# Predictions of a model fitted to DFT for materials that may not exist (not first-principles results)

[an ML model of a dielectric-dependent hybrid+SOC] interface of La0.5Bi0.5Al0.25Sc0.75O3 with PbTiO3, pseudomorphic on BiGa0.75Sc0.25O3(001) (remark: this method failed a lab check): conduction band offset (second layer relative to the first layer) = -1.04 eV
[ML-r2SCAN] crystalline W3AlC4 electrode on a-Al2O3 (remark: a learned potential made the glass): unrelaxed work of separation = 1.39 J/m2
[ML-r²SCAN+rVV10] Sr7Cd4As4Te5 [R-3m]: predicted Eg = 1.15 eV
[an ML model of an optimally tuned hybrid with spin-orbit coupling] C14H17N3O3 [P-1]: predicted Eg = 4.94 eV
[ML-r2SCAN] orthorhombic Nb6Mo5Ir [No. 71], (100)-oriented surface: WF = 4.47 eV
[ML-r2SCAN] LiBaAl3Si3O12 [P-1]: bulk modulus = 70 GPa
[ML-r2SCAN] rhombohedral Hg2SbI [No. 167]: predicted Eg = 1.05 eV
[ML-r2SCAN] monoclinic Pt2InCu [No. 11]: enthalpy of formation = -0.39 eV/atom
[ML-HSE06] orthorhombic MgLaRhO4 [No. 74], (101)-oriented surface, from the bulk band edges: ionization energy = 3.40 eV
[ML-r²SCAN with HSE06's shift] amorphous P17Sb3Te38Ge42 (remark: a learned potential made the glass; this method failed a lab check): predicted Tauc band gap = 0.34 eV
[ML-r²SCAN with HSE06 band edges] OsB2 on SiGe(110) (remark: this method failed a lab check): ΦBn = 0.72 eV
[ML-r²SCAN+rVV10] hexagonal Ti2AlN(0001)/cubic GaSb(110) (remark: this method failed a lab check): work of separation per unit area = 2.79 J/m2
[ML-r2SCAN] amorphous Si-Al-Y-Zr-O-N (cation ratio Si:Al:Y:Zr = 76:12:7:5, N/(N+O) = 0.6) (remark: a learned potential made the glass): ε(0) = 9.1
[ML-r2SCAN] Ba2LaTaO6 [Fm-3m], (110) surface, from the bulk band edges: ionization energy = 5.28 eV
[ML-r²SCAN+rVV10] Pnma NdGaO3(001) on I-4 Ni3P(101) (remark: this method failed a lab check): work of separation per unit area = 1.85 J/m2
[ML-r²SCAN+rVV10 with HSE06 band edges] cubic YNiSb(110)/cubic KTaO3(110) heterojunction: valence band offset (film relative to the substrate) = 3.65 eV
[ML-r2SCAN] cubic AlNi3 [No. 221], (111)-oriented surface: hydrogen adsorption energy calculated with the r²SCAN functional = -0.84 eV
[ML-r2SCAN] orthorhombic Zr3Cr2Ga6 [No. 59], (001)-oriented surface: WF = 4.04 eV
[ML-r²SCAN+rVV10] tetragonal CuHg2GaTe4 [No. 121], at 300 K: isotope-pure lattice thermal conductivity (LTC) = 1.29 W/m-K
[ML-PBEsol] monoclinic Ag2Zn2AlV3O12 [No. 9], (100)-oriented surface: ionization energy = 6.33 eV
[an ML model of a dielectric-dependent hybrid+SOC] interface of Ca0.5Pb0.5HfO3 with Y0.5Bi0.5GaO3, pseudomorphic on KTa0.5Sb0.5O3(001) (remark: this method failed a lab check): valence band offset (first layer relative to the second layer) = 0.18 eV
[ML-r2SCAN] tetragonal Sc2GaRu5Co2 [No. 127]: predicted Eg = 0.00 eV
[ML-r2SCAN] monoclinic PrAgW2O8 [No. 11]: ε_inf = 4.52
[ML-r2SCAN] YCo6Ge4 [P-6m2]: shear modulus = 81 GPa
[ML-HSE06] V3Te2Se4 [P3m1]: predicted Eg = 0.00 eV
[ML-r²SCAN+rVV10] orthorhombic YSi(001)/rhombohedral PtCoO2(01-12) (remark: this method failed a lab check): work of separation per unit area = 2.47 J/m2
[ML-HSE06+SOC] interface of Al0.1875Ga0.8125As0.0625Sb0.9375 with In0.1875Al0.8125As0.6875Sb0.3125, pseudomorphic on GaSb(001) (remark: this method failed a lab check): conduction band offset (second layer relative to the first layer) = 0.07 eV
[ML-r²SCAN+D3] amorphous S25Te75 (remark: a learned potential made the glass): ΔE_form = 0.10 eV/atom
[ML-r²SCAN, quasi-harmonic to first order] cubic SrLiTlFeF6 [No. 216]: average linear CTE at room temperature (r2SCAN) = 31.1 ppm/°C
[ML-HSE06] trigonal Pb4MgSeS4 [No. 156]: predicted Eg = 1.34 eV
[ML-r2SCAN] Ga4NpSe8 [C2/m], (111) surface, from the bulk band edges: ionization energy = 5.89 eV
[ML-r2SCAN] tetragonal Sc3PdRu2 [No. 123]: enthalpy of formation = -0.77 eV/atom